Estimated by a model fitted to DFT

aluminum(100) on technetium(10-10) / ML-predicted r²SCAN+rVV10 / work of separation 4.24 J/m^2
TiGa$_3$(112) on HoTl(110) / ML-predicted r²SCAN+rVV10 / work of separation 2.15 J/m^2
YZn(100) on cesium chloride (100) / ML-predicted r²SCAN+rVV10 (remark: this method failed a lab check: work of separation) / work of separation 0.71 J/m^2
aluminum arsenide (100) on zinc gallium selenide (100) / ML-predicted r²SCAN+rVV10 / work of separation 1.42 J/m^2